Surrogate-model predictions for known or invented materials (not calculations)

According to an ML model of a calculation of effective masses (r2SCAN on HSE06's structure, without spin-orbit coupling), ordered Mg0.5Zn0.5Te (space group No. 19) has an average effective mass of holes of 0.79 m_0.

At the ML-r2SCAN+rVV10 level, potassium hexachlorotantalate(V) (KTaCl6) (space group No. 15) shows a hole effective mass of 5.1 m_0.